Learned estimates of DFT results for possibly hypothetical materials

We ran ML-r2SCAN+rVV10 on Bi8TeSe7I8 [Ccc2] (calculated at 300 K) and found that its isotope-pure lattice thermal conductivity (LTC) is 0.5 W/m-K.
We ran ML-r2SCAN+rVV10 with HSE06 band edges on Au(111)/monolayer SnSe2 (remark: this method failed a lab check) and found that its n-type Schottky barrier is 0.0 eV.